Crystal & Space group & System & Functional & Result \\
\hline
CsYbSiS$_4$ & P2$_1$ & - & ML-r²SCAN & estimated band-gap energy (incl. SOC) 0.27 eV \\
RbKSiTeS$_2$ & C2/m & - & ML-r2SCAN+rVV10 and r2SCAN & E$_b$ (electron polaron) 68 meV \\
WMo3S8 & P-6m2 & at 300 K & ML-r2SCAN+rVV10 & isochoric heat capacity per unit volume 1.93 MJ/(m³ K) \\
Ti$_4$Bi$_2$P & I4/mcm & - & ML-r²SCAN & reflection dip wavelength λ$_{dip}$ 464 nm \\
La$_2$MgNiSb & I4mm & - & ML-r2SCAN+rVV10 & imaginary dielectric function ε$_2$ (interband only) at 1.25 eV 18.9 \\
Sr$_4$Pt$_2$Zn & R$\bar{3}$m & - & ML-r²SCAN & 650 nm reflectance 51.1 % \\
Sr$_3$Cu$_2$Mn$_2$O$_5$S$_2$ & I4/mmm & - & ML-r²SCAN & F$_{vib}$(50 K) 44.2 meV per atom \\
MoMnNi & Imma & - & ML-r²SCAN & density of states at the Fermi energy 0.80 per eV per atom \\
tetragonal MoSi$_2$(001) grown on hexagonal Ti$_5$Si$_3$(0001) & - & - & ML-r2SCAN+rVV10 & work function of MoSi$_2$ minus that of Ti$_5$Si$_3$ 1.54 eV \\
AgOsSnS4 & Imma & - & ML-r²SCAN & N(E$_F$) with SOC 0.374 per eV per atom \\
LiRaScTe$_3$ & Cmcm & - & ML-r2SCAN+rVV10 & calculated density 5.86 g/cm³ \\
MoZn & Cmcm & - & ML-r²SCAN & color coordinate L* 79.6 \\